Calculated results with some random noise added

aluminium arsenide, indium hopping between interstitial positions, +1 charge state by approximate r2SCAN → migration energy (Em) for three-dimensional transport 1.54 eV
monoclinic ZrO2 (P21/c), In on Zr's site by approximate HSE06 → acceptor level (0/1−) above Ev 0.58 eV
zircon-type ZrSiO4, nearest-neighbor P(Si)–P(Si) pair by approximate HSE06 → complex binding energy (energy cost of separating the pair) for (P(Si)-P(Si))′′ formed from P(Si)′ + P(Si)′ -0.04 eV
Ga2O3 (C2/m), Pd migration by the interstitial mechanism, β-phase, charge 0 by approximate r2SCAN → migration energy barrier along the [0 1 0] direction 0.58 eV
alpha-quartz silicon(IV) oxide, nearest-neighbor C(Si)–Ga(Si) pair by approximate HSE06 (remark: the host may rearrange around C_Si–Ga_Si(+1)) → complex binding energy (energy cost of separating the pair) for EF at the VBM 0.75 eV
hexagonal lanthanum sesquioxide, H(i) defect by approximate HSE06 → transition level (1+/1−) above Ev 3.86 eV
cubic calcium difluoride, nearest-neighbor V(Ca)–V(Ca) pair by approximate HSE06 (remark: the host may rearrange around v_Ca–v_Ca(-2); v_Ca–v_Ca(-3) may not be converged) → triple acceptor level (2−/3−) below Ec 6.21 eV
Al (Fm-3m), W migration by the vacancy mechanism, fcc, on Al's site, paired with a vacancy of Al by approximate r2SCAN → migration energy (Em) for three-dimensional transport 2.78 eV
HfO2 (Pca21), N on O's site next to a vacancy of O by approximate HSE06 (remark: a level of N_O–v_O may be missing) → acceptor level (0/1−) below Ec 1.72 eV
monoclinic hafnium zirconate (Pc, No. 7), nearest-neighbor H(i)–H(i) pair, ordered alloy structure by approximate HSE06 → complex binding energy (energy cost of separating the pair) for (H(i)-H(i))^{••} formed from H(i)^{•} + H(i)^{•} -0.64 eV
α-aluminum(III) oxide, nearest-neighbor F(O)–H(i) pair by approximate HSE06 → transition level (2+/0) above Ev 4.55 eV
gallium monoarsenide, nearest-neighbor B(Ga)–In(Ga) pair by approximate HSE06 → complex binding energy (energy cost of separating the pair) for neutral pair from neutral constituents 0.29 eV
4H-carborundum, arsenic at the silicon position complexed with vanadium at the silicon position by approximate HSE06 → double donor level (2+/1+) above Ev 0.89 eV
monoclinic indium gallium zinc oxide (P2/m, No. 10), nearest-neighbor Si(Ga)–O(i) pair, ordered alloy structure by approximate HSE06 → complex binding energy (energy cost of separating the pair) for EF at the VBM 0.01 eV
zincblende SiGe, nearest-neighbor Sn(Ge)–F(i) pair, ordered alloy structure by approximate HSE06 (remark: Sn_Ge–F_i(0) may not be converged; Sn_Ge(0) can rearrange into a lower defect; F_i can rearrange into a lower defect) → complex binding energy (energy cost of separating the pair) for neutral pair from neutral constituents 0.2 eV
rutile tin(IV) oxide (P4_2/mnm, No. 136), nearest-neighbor Zn(Sn)–H(i) pair by approximate HSE06 → complex binding energy (energy cost of separating the pair) for EF at the CBM 1.28 eV
anatase titanium(IV) oxide (I4_1/amd, No. 141), sodium hopping between interstitial positions, +1 charge state by approximate HSE06 → migration energy (Em) for three-dimensional transport 0.98 eV
α-quartz germanium(IV) oxide, nearest-neighbor F(O)–N(O) pair by approximate HSE06 (remark: F_O–N_O(+1) has rearranged away from the named sites; F_O–N_O(0) has rearranged away from the named sites) → donor level (1+/0) below Ec 3.87 eV
bixbyite diindium trioxide (Ia-3, No. 206), nearest-neighbor Hf(In)–Hf(In) pair by approximate HSE06 → complex binding energy (energy cost of separating the pair) for (Hf(In)-Hf(In))^{••} formed from Hf(In)^{•} + Hf(In)^{•} -0.4 eV
aluminium nitride, nearest-neighbor O(N)–Zr(Al) pair by approximate HSE06 → double acceptor level (1−/2−) above Ev 5.23 eV
magnesium monoxide, nearest-neighbor B(Mg)–Sc(Mg) pair by approximate HSE06 (remark: B_Mg–Sc_Mg(-2) has rearranged away from the named sites) → double acceptor level (1−/2−) above Ev 6.09 eV
cubic scandium sesquioxide, nearest-neighbor Si(Sc)–Zr(Sc) pair by approximate HSE06 → double donor level (2+/1+) above Ev 4.73 eV
Rh (Fm-3m), Sn migration by the vacancy mechanism, fcc, on Rh's site, paired with a vacancy of Rh by approximate r2SCAN → migration energy (Em) for three-dimensional transport 2.04 eV
2H-tungsten(IV) sulfide (P6_3/mmc, No. 194), nearest-neighbor Re(W)–V(S) pair by approximate HSE06 → donor level (1+/0) above Ev 0.2 eV
rhombohedral lanthanum aluminium oxide (R-3c, No. 167), nearest-neighbor Mg(Al)–V(Al) pair by approximate HSE06 (remark: the host may rearrange around v_Al(-1)) → complex binding energy (energy cost of separating the pair) for (Mg(Al)-V(Al))′′ formed from Mg(Al)′ + V(Al)′ 0.4 eV
cubic boron nitride (F-43m, No. 216), nearest-neighbor S(N)–Si(B) pair by approximate HSE06 → double donor level (2+/1+) above Ev 3.75 eV
TaC (Fm-3m), Mn migration by the vacancy mechanism, rock-salt, on Ta's site, paired with a vacancy of Ta by approximate r2SCAN (remark: The lowest form has the vacancy as far from the guest as the definition allows, so they may repel, and be kept together only by the definition) → migration energy (Em) for three-dimensional transport 5.12 eV
Ge (Fd-3m), Zn migration by the interstitial mechanism, diamond-cubic, charge +2 by approximate r2SCAN → migration energy (Em) for three-dimensional transport 0.12 eV
elemental silicon, nearest-neighbor Ga(Si)–S(Si) pair by approximate HSE06 → complex binding energy (energy cost of separating the pair) for (Ga(Si)-S(Si))^{•} formed from Ga(Si)′ + S(Si)^{••} 1.76 eV
InP (F-43m), C migration by the interstitial mechanism, zinc-blende, charge 0, unpaired electrons: 2 by approximate r2SCAN (remark: If the spin changes on the way, to 0 unpaired electrons, the barrier in r2SCAN could be as low as 1.05 eV; If the spin changes on the way, to 0 unpaired electrons, the barrier in HSE06 could be as low as 1.12 eV) → migration energy (Em) for three-dimensional transport 0.75 eV
diamond-cubic carbon (Fd-3m, No. 227), silicon hopping between interstitial positions, neutral, unpaired electrons: 2 by approximate HSE06 (remark: If the spin changes on the way, to 0 unpaired electrons, the barrier in r2SCAN could be as low as 4.75 eV; If the spin changes on the way, to 0 unpaired electrons, the barrier in HSE06 could be as low as 4.83 eV, or lower if opposite spins part) → migration energy (Em) for three-dimensional transport 6.69 eV
bulk 2H-tungsten(IV) selenide (P6_3/mmc, No. 194), silicon hopping between interstitial positions, neutral by approximate HSE06 → migration barrier in the (0 0 1) plane 1.84 eV